| crystal | theory | remark | result |
|---|---|---|---|
| β-Al$_{0.75}$In$_{0.25}$GaO$_3$/β-Al$_{1.5}$Ga$_{0.5}$O$_3$ heterojunction on a ($\bar{2}$01) β-Al$_{0.75}$In$_{0.5}$Ga$_{0.75}$O$_3$ substrate | an ML model of a dielectric-dependent hybrid + spin-orbit coupling | this method failed a lab check | barrier height for holes going from β-Al$_{0.75}$In$_{0.25}$GaO$_3$ to β-Al$_{1.5}$Ga$_{0.5}$O$_3$ 0.38 eV |
| β-Al$_{0.25}$In$_{0.5}$Ga$_{1.25}$O$_3$/β-Al$_{1.5}$In$_{0.25}$Ga$_{0.25}$O$_3$ heterojunction on a (010) β-Al$_{0.75}$In$_{0.5}$Ga$_{0.75}$O$_3$ substrate | an ML model of a dielectric-dependent hybrid + spin-orbit coupling | this method failed a lab check | barrier height for holes going from β-Al$_{0.25}$In$_{0.5}$Ga$_{1.25}$O$_3$ to β-Al$_{1.5}$In$_{0.25}$Ga$_{0.25}$O$_3$ 0.31 eV |
| AgNbO3/CaZrO3 on LaAl0.5Ga0.5O3(001) | an ML model of a dielectric-dependent hybrid + spin-orbit coupling | this method failed a lab check | barrier height for holes going from AgNbO$_3$ to CaZrO$_3$ 1.36 eV |
| NaNbO$_3$/SrZrO$_3$ heterojunction on a (001) SrZrO$_3$ substrate | an ML model of a dielectric-dependent hybrid + spin-orbit coupling | this method failed a lab check | barrier height for holes going from NaNbO$_3$ to SrZrO$_3$ 0.80 eV |
| La$_{0.5}$Bi$_{0.5}$Al$_{0.75}$In$_{0.25}$O$_3$/KTa$_{0.25}$Nb$_{0.75}$O$_3$ heterojunction on a (001) K$_{0.5}$Ag$_{0.5}$SbO$_3$ substrate | an ML model of a dielectric-dependent hybrid + spin-orbit coupling | this method failed a lab check | barrier height for holes going from La$_{0.5}$Bi$_{0.5}$Al$_{0.75}$In$_{0.25}$O$_3$ to KTa$_{0.25}$Nb$_{0.75}$O$_3$ 0.42 eV |
| BaTiO$_3$/PbHfO$_3$ heterojunction on a (001) PbHfO$_3$ substrate | an ML model of a dielectric-dependent hybrid + spin-orbit coupling | this method failed a lab check | barrier height for holes going from BaTiO$_3$ to PbHfO$_3$ -0.40 eV |
| Sr$_{0.5}$Ca$_{0.5}$TiO$_3$/K$_{0.5}$Ag$_{0.5}$Ta$_{0.75}$Sb$_{0.25}$O$_3$ heterojunction on a (001) YScO$_3$ substrate | an ML model of a dielectric-dependent hybrid + spin-orbit coupling | this method failed a lab check | barrier height for holes going from Sr$_{0.5}$Ca$_{0.5}$TiO$_3$ to K$_{0.5}$Ag$_{0.5}$Ta$_{0.75}$Sb$_{0.25}$O$_3$ 0.24 eV |
| LaGaO$_3$/K$_{0.5}$Ag$_{0.5}$TaO$_3$ heterojunction on a (001) K$_{0.5}$Ag$_{0.5}$TaO$_3$ substrate | an ML model of a dielectric-dependent hybrid + spin-orbit coupling | this method failed a lab check | barrier height for holes going from LaGaO$_3$ to K$_{0.5}$Ag$_{0.5}$TaO$_3$ -0.21 eV |
| β-Al0.5In0.5ScO3/β-Al0.5Ga1.5O3 on β-Al1.25Ga0.75O3(010) | an ML model of a dielectric-dependent hybrid + spin-orbit coupling | this method failed a lab check | barrier height for holes going from β-Al$_{0.5}$In$_{0.5}$ScO$_3$ to β-Al$_{0.5}$Ga$_{1.5}$O$_3$ 0.11 eV |
| BaSnO$_3$/LaScO$_3$ heterojunction on a (001) BaHf$_{0.75}$Ti$_{0.25}$O$_3$ substrate | an ML model of a dielectric-dependent hybrid + spin-orbit coupling | this method failed a lab check | barrier height for holes going from BaSnO$_3$ to LaScO$_3$ -0.51 eV |
| PbZr0.25Hf0.75O3/BaTiO3 on BiInO3(001) | an ML model of a dielectric-dependent hybrid + spin-orbit coupling | this method failed a lab check | barrier height for holes going from PbZr$_{0.25}$Hf$_{0.75}$O$_3$ to BaTiO$_3$ 0.45 eV |
| PbTiO$_3$/BaTiO$_3$ heterojunction on a (001) LaAl$_{0.75}$Ga$_{0.25}$O$_3$ substrate | an ML model of a dielectric-dependent hybrid + spin-orbit coupling | this method failed a lab check | barrier height for holes going from PbTiO$_3$ to BaTiO$_3$ 1.03 eV |
| β-AlGaO3/β-Ga2O3 on β-Al1.5In0.5O3(001) | an ML model of a dielectric-dependent hybrid + spin-orbit coupling | this method failed a lab check | barrier height for holes going from β-AlGaO$_3$ to β-Ga$_2$O$_3$ -0.10 eV |
| SrSnO$_3$/PbHfO$_3$ heterojunction on a (001) BaZrO$_3$ substrate | an ML model of a dielectric-dependent hybrid + spin-orbit coupling | this method failed a lab check | barrier height for holes going from SrSnO$_3$ to PbHfO$_3$ -1.15 eV |
| SrSn0.75Ti0.25O3/LaAl0.5Y0.5O3 on BaSn0.25Ti0.75O3(001) | an ML model of a dielectric-dependent hybrid + spin-orbit coupling | this method failed a lab check | barrier height for holes going from SrSn$_{0.75}$Ti$_{0.25}$O$_3$ to LaAl$_{0.5}$Y$_{0.5}$O$_3$ -0.35 eV |
| PbSnO$_3$/KNbO$_3$ heterojunction on a (001) Ba$_{0.5}$Pb$_{0.5}$SnO$_3$ substrate | an ML model of a dielectric-dependent hybrid + spin-orbit coupling | this method failed a lab check | barrier height for holes going from PbSnO$_3$ to KNbO$_3$ 0.18 eV |
| BiInO$_3$/BiScO$_3$ heterojunction on a (001) Ba$_{0.5}$Sr$_{0.5}$TiO$_3$ substrate | an ML model of a dielectric-dependent hybrid + spin-orbit coupling | this method failed a lab check | barrier height for holes going from BiInO$_3$ to BiScO$_3$ -0.02 eV |
| β-AlGaO$_3$/β-Ga$_2$O$_3$ heterojunction on a (001) β-Al$_{0.5}$Ga$_{1.5}$O$_3$ substrate | an ML model of a dielectric-dependent hybrid + spin-orbit coupling | this method failed a lab check | barrier height for holes going from β-AlGaO$_3$ to β-Ga$_2$O$_3$ -0.11 eV |
| Y$_{0.5}$Bi$_{0.5}$ScO$_3$/K$_{0.5}$Ag$_{0.5}$Nb$_{0.25}$Sb$_{0.75}$O$_3$ heterojunction on a (001) BaSnO$_3$ substrate | an ML model of a dielectric-dependent hybrid + spin-orbit coupling | this method failed a lab check | barrier height for holes going from Y$_{0.5}$Bi$_{0.5}$ScO$_3$ to K$_{0.5}$Ag$_{0.5}$Nb$_{0.25}$Sb$_{0.75}$O$_3$ 0.58 eV |
| β-Al$_{0.25}$In$_{0.25}$Ga$_{1.5}$O$_3$/β-Al$_{1.5}$In$_{0.5}$O$_3$ heterojunction on a (001) β-Al$_{0.75}$Ga$_{1.25}$O$_3$ substrate | an ML model of a dielectric-dependent hybrid + spin-orbit coupling | this method failed a lab check | barrier height for holes going from β-Al$_{0.25}$In$_{0.25}$Ga$_{1.5}$O$_3$ to β-Al$_{1.5}$In$_{0.5}$O$_3$ 0.25 eV |
| SrHf0.5Ti0.5O3/K0.5Ag0.5TaO3 on PrScO3(001) | an ML model of a dielectric-dependent hybrid + spin-orbit coupling | this method failed a lab check | barrier height for holes going from SrHf$_{0.5}$Ti$_{0.5}$O$_3$ to K$_{0.5}$Ag$_{0.5}$TaO$_3$ -0.34 eV |
| Ba$_{0.5}$Sr$_{0.5}$Ti$_{0.5}$Ge$_{0.5}$O$_3$/Ba$_{0.5}$Sr$_{0.5}$Zr$_{0.25}$Ti$_{0.75}$O$_3$ heterojunction on a (001) K$_{0.5}$Na$_{0.5}$TaO$_3$ substrate | an ML model of a dielectric-dependent hybrid + spin-orbit coupling | this method failed a lab check | barrier height for holes going from Ba$_{0.5}$Sr$_{0.5}$Ti$_{0.5}$Ge$_{0.5}$O$_3$ to Ba$_{0.5}$Sr$_{0.5}$Zr$_{0.25}$Ti$_{0.75}$O$_3$ 0.10 eV |
| Ba0.5Sr0.5ZrO3/KTa0.75Nb0.25O3 on BaSnO3(001) | an ML model of a dielectric-dependent hybrid + spin-orbit coupling | this method failed a lab check | barrier height for holes going from Ba$_{0.5}$Sr$_{0.5}$ZrO$_3$ to KTa$_{0.75}$Nb$_{0.25}$O$_3$ -0.51 eV |
| β-Al$_{0.5}$In$_{0.25}$Ga$_{1.25}$O$_3$/β-Al$_{1.25}$Ga$_{0.75}$O$_3$ heterojunction on a ($\bar{2}$01) β-Al$_{0.25}$In$_{0.25}$Ga$_{1.5}$O$_3$ substrate | an ML model of a dielectric-dependent hybrid + spin-orbit coupling | this method failed a lab check | barrier height for holes going from β-Al$_{0.5}$In$_{0.25}$Ga$_{1.25}$O$_3$ to β-Al$_{1.25}$Ga$_{0.75}$O$_3$ 0.39 eV |